According to ML-DFT-r2SCAN, Tl2AgGa3Al4S12 in P1 has an ε(0) of 15.
At the ML-DFT-r2SCAN level, KTlGeF6 in C2/c shows an ε(0) of 9.
At the ML-DFT-r2SCAN level, CaCdZrTiO6 in P31m shows an ε(0) of 40.
At the ML-DFT-r2SCAN level, TmYO2BrCl in P3m1 shows an ε(0) of 9.
At the ML-r2SCAN and HSE06 level, La2TeO6 in P1 shows an ε(0) of 15.
According to ML-r2SCAN and r2SCAN+rVV10, Na2MgZrS4 in P2/m has an ε(0) of 24.
At the ML-DFT-r2SCAN level, Rb2Sn(PO3)6 in R-3 shows an ε(0) of 5.8.
At the ML-DFT-r2SCAN level, Bi12TeO20 in I23 shows an ε(0) of 49.
At the ML-r2SCANh level, Tm4O4(BO3)Cl in P21/c shows an ε(0) of 13.
According to ML-r2SCAN, with HSE06's ε∞, TiTaCoO6 in P-1 has an ε(0) of 32.
According to ML-r2SCAN+U and HSE06, Mg6FeO8 in Fm-3m has an ε(0) of 9.
At the ML-DFT-r2SCAN level, Sr2TiO(BrO4)2 in Cc shows an ε(0) of 15.
According to ML-r2SCAN+U and HSE06, NiAl6TiO12 in R-3 has an ε(0) of 13.
At the ML-HSEsol level, B2Te3 in Cc shows an ε(0) of 10.
According to ML-DFT-r2SCAN, Rb3Fe(CO)6 in Pnma has an ε(0) of 5.5.
At the ML-DFT-r2SCAN level, Ca11InP9 in P2_1 shows an ε(0) of 18.
At the ML-r2SCAN and r2SCAN+rVV10 level, Ca2GeTe3 in Immm shows an ε(0) of 72.
According to ML-r2SCAN0, Sr6ScFe(BO3)6 in R-3 has an ε(0) of 11.
According to ML-DFT-r2SCAN, BaSrZn2F8 in I-4 has an ε(0) of 12.
At the ML-r2SCAN and r2SCAN+rVV10 level, Gd2Te3 in P-31c shows an ε(0) of 17.
At the ML-DFT-r2SCAN level, BeAlAsS in R3m shows an ε(0) of 9.
According to ML-r2SCAN+U and HSE06, HfMoF6 in R-3m has an ε(0) of 4.8.
According to ML-r2SCAN and r2SCAN+rVV10, Np3Ti2Se4S7 in Pbcn has an ε(0) of 25.
According to ML-r2SCAN and r2SCAN+rVV10, Ag2MoS4 in P-42m has an ε(0) of 6.1.
According to ML-DFT-r2SCAN, SnAl2O4 in Ama2 has an ε(0) of 11.
According to ML-r2SCANh, Gd24Ga7BO48 in Cm has an ε(0) of 14.
According to ML-r2SCAN and r2SCAN+rVV10, Rb5YO4 in Pmmn has an ε(0) of 8.
According to ML-r2SCAN+U+rVV10 and HSE06, Tl3Mn2I7 in I4/mmm has an ε(0) of 18.
At the ML-r2SCANh level, KVO2(OH)2 in P212121 shows an ε(0) of 6.3.
At the ML-PBE0 level, SrY2O4 in Pnma shows an ε(0) of 19.
At the ML-DFT-r2SCAN level, AgScS2 in Pnma shows an ε(0) of 19.
According to ML-DFT-r2SCAN, Na3Zn2AuO6 in Pc has an ε(0) of 9.